Formula, Symmetry, Case, Theory, Heat of solution from its element [eV]
Pt (platinum), "Fm-3m, #225", isolated Ti impurity, ML-r²SCAN, -4.15
Al, I41/amd, dilute Au solute, ML-r²SCAN, -0.46